Properties predicted by machine learning for real and hypothetical materials.

Formula  Space group  Theory  Atomic volume [A^3/atom]
Br2FI2Pu2  No. 25  ML-r²SCAN+U  32.7
BSnTe2Zr2  No. 115  ML-r2SCAN meta-GGA  22.6
Al5Nd6O18Rh  No. 147  ML-r2SCAN meta-GGA  11.0
BaYAl2Cu3Au3  I4mm  ML-r2SCAN meta-GGA  19.6
Cr2In4Y3  No. 164  ML-r2SCAN meta-GGA  23.8
CoKO3  No. 1  ML-r²SCAN+U  15.1
AuCa2Ga3  No. 8  ML-r2SCAN meta-GGA  21.0
Ca2GaTcO6  R-3  ML-r²SCAN+U  11.3
Y2AlTi  Amm2  ML-r2SCAN meta-GGA  25.3
AlRb2SbSe4  No. 12  ML-r²SCAN+rVV10  31.8
AlRhTe  No. 141  ML-r2SCAN meta-GGA  20.7
AlRu2W  No. 225  ML-r2SCAN meta-GGA  14.1